Estimates for ideal, clean interfaces

## cubic VH$_{2}$ (111) deposited on cubic BN (110)
estimated r2SCAN+rVV10 results
remark: this method failed a lab check: work of separation
work of separation: 1.45 J/m^2

## cubic YB$_{12}$ (110) deposited on cubic NaBr (110)
estimated r2SCAN+rVV10 results
remark: this method failed a lab check: work of separation
work of separation: 0.6 J/m^2

## hexagonal GaN (11$\bar{2}$0) deposited on tetragonal MgGeP$_{2}$ (100)
estimated r2SCAN+rVV10 results
work of separation: 1.27 J/m^2

## P63/mmc ZrNi3(0001) on Fm-3m InTe(100)
estimated r2SCAN+rVV10 results
work of separation: 1.9 J/m^2

## hexagonal Ru (10$\bar{1}$0) deposited on hexagonal Mo$_{2}$GaC (0001)
estimated r2SCAN+rVV10 results
work of separation: 6.05 J/m^2

## P42/mnm SnO2(100) on Fm-3m KI(100)
estimated r2SCAN+rVV10 results
work of separation: 0.47 J/m^2

## cubic LaPb$_{3}$ (111) deposited on cubic Ti$_{3}$AlC (111)
estimated r2SCAN+rVV10 results
work of separation: 2.33 J/m^2

## hexagonal MoP (10$\bar{1}$0) deposited on hexagonal TaS$_{2}$ (0001)
estimated r2SCAN+rVV10 results
work of separation: 0.58 J/m^2

## cubic NdN (100) deposited on orthorhombic GeAsSe (001)
estimated r2SCAN+rVV10 results
work of separation: 0.7 J/m^2

## hexagonal ZrB$_{2}$ (10$\bar{1}$1) deposited on cubic AlSb (100)
estimated r2SCAN+rVV10 results
remark: this method failed a lab check: work of separation
work of separation: 1.93 J/m^2

## R-3c LaAlO3(0001) on C2/c CaAl4O7(100)
estimated r2SCAN+rVV10 results
work of separation: 2.02 J/m^2

## Be (0001)/orthorhombic perovskite-type NaTaO$_{3}$ (010)
estimated r2SCAN+rVV10 results
remark: this method failed a lab check: a work of adhesion's change between two substrates
work of separation: 0.42 J/m^2